Output of a DFT surrogate for materials that may not exist (not simulated directly)

formula	symmetry	theory	valence spin splitting coefficient α [eV Å]
ordered Hg0.5Zn0.5Se	I-42d, no. 122	ML-r²SCAN+SOC	0.150
Cs2RbLuF6	Fm-3m, no. 225	ML-r²SCAN+SOC	0.000
Cs3BaGe2Cl9	P-3m1, no. 164	ML-r²SCAN+SOC	0.000
Pb3ZrTi2O9	Cm, no. 8	ML-r²SCAN+SOC	0.350
RaY2PdO6	P21/c	ML-r²SCAN+SOC	0.000
RaPdAt2	Pca2_1, no. 29	ML-r²SCAN+SOC	0.294
CsHPO3F	P4/mmm	ML-r²SCAN+SOC	0.000
Rb2YScCu4Te14	R3m	ML-r²SCAN+SOC	0.192